Learned estimates of DFT results for possibly hypothetical materials (not first-principles results).

Formula & Space group & Theory & Result \\
\hline
Ba3Sr2MgS6 & C2/m & ML-r2SCAN+rVV10 & hole mass 1.11 m_e \\
ScAlWO$_6$ & P4$_2$nm, #102 & ML-r2SCAN+rVV10, averaged at 300 K & mean hole mass 2.00 mₑ \\
NaCa2Mn2V3O12 & I41/acd & ML-r2SCAN+U & hole mass 15.1 m_e \\
LiLaTe$_2$ & R$\bar{3}$m, #166 & ML-r2SCAN+rVV10 & hole mass 0.81 m_e \\
Na$_3$SnCr$_3$O$_8$ & R$\bar{3}$m, #166 & ML-r2SCAN+U & hole mass 7.2 m_e \\
LaCuMgTe$_3$ & P2$_1$/m, #11 & ML-r2SCAN+rVV10 & hole mass 0.62 m_e \\
Ca$_4$Se$_3$S & P$\bar{1}$, #2 & ML-r2SCAN+rVV10 & hole mass 0.81 m_e \\
SrMnTeO6 & P312 & ML-DFT (r2SCAN) & hole mass 9.4 m_e \\
Sr$_2$LaCu$_9$O$_{18}$ & C2, #5 & ML-DFT (r2SCAN) & hole mass 8.2 m_e \\
Li$_3$Ni$_3$NbO$_8$ & P$\bar{1}$, #2 & ML-r2SCAN+U & hole mass 2.49 m_e \\
TlAuBr$_6$ & P$\bar{1}$, #2 & ML-r2SCAN+rVV10 & hole mass 2.40 m_e \\
HgAl$_2$SiO$_6$ & C2, #5 & ML-DFT (r2SCAN) & hole mass 3.3 m_e \\
BiTiScO5 & C2/c & ML-DFT (r2SCAN) & hole mass 1.40 m_e \\
TiMn4SiO12 & R-3c & ML-r2SCAN+U & hole mass 3.3 m_e \\
Ba3TiRuO6 & R-3c & ML-DFT (r2SCAN) & hole mass 4.1 m_e \\
CaSeF6 & R-3 & ML-DFT (r2SCAN) & hole mass 4.5 m_e \\